To the reader: each result here is what a machine-learned model estimates the named functional would give, not a calculation or measurement. Some random noise has been added.

The predicted relaxed work of separation (cost per unit area of detaching the film, with the impurity on the more favourable face) for the CuAu(101)/diniobium carbide (01-11) junction incorporating an amount of Si equivalent to 3/4 ML (remark: not checked against measurements), using estimated r2SCAN, is 1.9 J/m^2.
Note that the estimated r2SCAN work of adhesion (energy per area to part the interface into relaxed surfaces, leaving the impurity where the energy is lower) for thorium dioxide (111) covered first with 3.3 atoms of Cl per square nanometre and then with bismuth(0001) (remark: not checked against measurements) is 0.4 J/m^2.
The relaxed film-substrate work of separation for the gold(111)-on-aluminum fluoride (11-20) interface carrying an amount of B equivalent to 0.35 ML (remark: not checked against measurements), according to estimated r2SCAN, is about 0.1 J/m^2.
For reference, the estimated r2SCAN+rVV10 interfacial work of separation for a layer of palladium(001) on a substrate of lead fluoride (111) with Cl at a coverage of 1.00 ML sandwiched between them (remark: this method failed a lab check: a work of adhesion's change between two substrates) is 0.7 J/m^2.
